Machine-learning estimates (not calculations)

ML-r2SCAN meta-GGA predicts that hexagonal CaGe2Rh3S3 (P63/mmc, #194) has a predicted E_gap of 0.00 eV. ML-r2SCAN+rVV10 gives orthorhombic K5SbTe4Cl2 (Amm2, #38) an E_form of -1.27 eV atom⁻¹. ML-r2SCAN meta-GGA gives the YH2/InGaAs2(110) interface an interface energy of -0.19 J m-2. ML-HSE06 + spin-orbit coupling gives an In0.625Al0.25Ga0.125P/AlxGa1−xP (x = 0.1875) heterostructure, coherently strained to (001)-oriented In0.0625Ga0.9375As (remark: this method failed a lab check) a conduction band offset of Al0.1875Ga0.8125P with respect to In0.625Al0.25Ga0.125P of -0.26 eV. ML-r2SCAN+U gives a neutral vacancy on the selenium sublattice (VSe) in tetragonal Sr2NiSe4 (I4/mmm, #139) (selenium-rich environment) an energy of formation of 0.41 eV. ML-GGA-PBEsol predicts that Li5Au4 (P-3m1) has an E_form of -0.47 eV atom⁻¹. ML-r2SCAN+rVV10 with HSE06 band edges predicts that the W(110)–Pb-ended PbTiO3(100) interface has an n-type Schottky barrier of 0.67 eV. ML-r2SCAN meta-GGA predicts that monoclinic NiRh2Zn6 (C2/m, #12) has a shear modulus of 52 GPa. ML-r2SCAN+U predicts that YMnO2(LaO3) (P212121) has an E_form of -3.19 eV atom⁻¹. ML-r2SCAN meta-GGA predicts that orthorhombic Pt2RhGe (Fmmm, #69) has an E_form of -0.31 eV atom⁻¹. ML-r2SCAN meta-GGA predicts that monoclinic Ca3BiSb5O14 (P21/m, #11) (evaluated at temperature T = 300 K) has a lattice thermal conductivity κ_l in the absence of isotopic disorder of 1.58 W/m·K. ML-r2SCAN meta-GGA predicts that LiMn2ReO4 (P21/m) has a high-frequency relative permittivity of 6.78.